ML estimates (not calculations).

At the ML-r2SCAN+rVV10 with HSE06 band edges level, Ir(110)/single-layer GaSe (remark: this method failed a lab check) shows a Φ$_{Bn}$ of 0.99 eV.
According to ML-r2SCAN+rVV10 with HSE06 band edges, Ru(11-20)/single-layer antimonene (remark: this method failed a lab check) has a Φ$_{Bn}$ of 1.01 eV.
At the ML-r2SCAN+rVV10 with HSE06 band edges level, Ga(010)/single-layer WSi$_{2}$N$_{4}$ (remark: this method failed a lab check) shows a Φ$_{Bn}$ of 1.43 eV.
At the ML-r2SCAN+rVV10 with HSE06 band edges level, Ru(0001)/single-layer Bi$_{2}$Te$_{3}$ (remark: this method failed a lab check) shows a Φ$_{Bn}$ of -0.72 eV.
According to ML-r2SCAN+rVV10 with HSE06 band edges, TiSe$_{2}$/single-layer WSi$_{2}$N$_{4}$ (remark: this method failed a lab check) has a Φ$_{Bn}$ of 2.32 eV.
At the ML-r2SCAN+rVV10 with HSE06 band edges level, monolayer GaS on TaN(110) (remark: this method failed a lab check) shows a Φ$_{Bn}$ of 1.17 eV.
According to ML-r2SCAN+rVV10 with HSE06 band edges, NbN(100)/single-layer GaTe (remark: this method failed a lab check) has a Φ$_{Bn}$ of 0.28 eV.
At the ML-r2SCAN+rVV10 with HSE06 band edges level, Fe(100)/single-layer α-In$_{2}$Se$_{3}$ (tetrahedral In down) (remark: this method failed a lab check) shows a Φ$_{Bn}$ of 0.38 eV.
At the ML-r2SCAN+rVV10 with HSE06 band edges level, graphite/single-layer TiS$_{3}$ (remark: this method failed a lab check) shows a Φ$_{Bn}$ of 0.30 eV.
At the ML-r2SCAN+rVV10 with HSE06 band edges level, Au(100)/single-layer SnO (remark: this method failed a lab check) shows a Φ$_{Bn}$ of 1.57 eV.
At the ML-r2SCAN+rVV10 with HSE06 band edges level, Sb(01-12)/single-layer SnS$_{2}$ (remark: this method failed a lab check) shows a Φ$_{Bn}$ of 0.23 eV.
At the ML-r2SCAN+rVV10 with HSE06 band edges level, Cr(110)/single-layer BiOCl (remark: this method failed a lab check) shows a Φ$_{Bn}$ of -0.29 eV.
According to ML-r2SCAN+rVV10 with HSE06 band edges, As(0001)/single-layer MoSi$_{2}$N$_{4}$ (remark: this method failed a lab check) has a Φ$_{Bn}$ of 0.87 eV.
According to ML-r2SCAN+rVV10 with HSE06 band edges, RhTe$_{2}$/single-layer ZrSe$_{3}$ (remark: this method failed a lab check) has a Φ$_{Bn}$ of 0.54 eV.
According to ML-r2SCAN+rVV10 with HSE06 band edges, Ru(0001)/single-layer SnSe$_{2}$ (remark: this method failed a lab check) has a Φ$_{Bn}$ of 0.31 eV.
At the ML-r2SCAN+rVV10 with HSE06 band edges level, monolayer phosphorene on Ru(0001) (remark: this method failed a lab check) shows a Φ$_{Bn}$ of 0.51 eV.
At the ML-r2SCAN+rVV10 with HSE06 band edges level, Ru(10-11)/single-layer WSSe (Se side down) (remark: this method failed a lab check) shows a Φ$_{Bn}$ of 1.02 eV.
According to ML-r2SCAN+rVV10 with HSE06 band edges, monolayer HfSe2 on Ir(111) (remark: this method failed a lab check) has a Φ$_{Bn}$ of 0.43 eV.
At the ML-r2SCAN+rVV10 with HSE06 band edges level, Sn(101)/single-layer h-BN (remark: this method failed a lab check) shows a Φ$_{Bn}$ of 2.82 eV.
According to ML-r2SCAN+rVV10 with HSE06 band edges, Ag(111)/single-layer Bi$_{2}$Se$_{3}$ (remark: this method failed a lab check) has a Φ$_{Bn}$ of -0.89 eV.
At the ML-r2SCAN+rVV10 with HSE06 band edges level, Cu$_{3}$Au(111)/single-layer Sb$_{2}$Te$_{3}$ (remark: this method failed a lab check) shows a Φ$_{Bn}$ of -0.26 eV.
According to ML-r2SCAN+rVV10 with HSE06 band edges, Co(10-10)/single-layer h-BN (remark: this method failed a lab check) has a Φ$_{Bn}$ of 2.43 eV.
According to ML-r2SCAN+rVV10 with HSE06 band edges, graphite/single-layer SnO (remark: this method failed a lab check) has a Φ$_{Bn}$ of 2.38 eV.
According to ML-r2SCAN+rVV10 with HSE06 band edges, ZrSiSe/single-layer SnS (remark: this method failed a lab check) has a Φ$_{Bn}$ of 1.71 eV.